Estimates, from a fitted model

Columns: ML-estimated band gap [eV]; ML-estimated total thermal conductivity [W/m·K]; ML-estimated Debye characteristic temperature [kelvin]
Nd₇Cs₃H₂S₁₃ is 2.83 0.9 231
Cs3AgSn3Se8 is 1.77 0.40 137
AlAs₀.₁₇Sb₀.₈₃ is 1.59 16 306
Ba3Bi0.98La0.08N0.97O0.05 is 0.82 0.8 150
CsPbBr0.69Cl2.31 is 2.80 0.37 141
Cu₁.₅₅Ag₀.₀₅Zn₁.₂₅Sn₀.₉₈Se₄ is 1.05 2.4 242
MnCu0.97Ag0.03Sb is 0.65 3.0 259
AgY₃SiSe₇ is 2.10 0.8 243
In0.53Ga0.3515Rh0.0185Al0.1As (F-43m) is 0.92 4.5 275
Li2In2SiTe6 (Cc) is 1.57 1.2 170
Al₂.₄₁Ga₀.₅₉Fe is 0.32 6.1 505
Ag₀.₁Cu₁.₉BiSbS₄ is 1.16 0.67 241
SrTeMo₂O₉ is 3.14 1.3 305
Be₃GeS₅ is 3.26 6.8 481
AgGaBa₂O₄ is 2.76 1.6 289
ReLi₂Br₆ is 1.88 0.9 149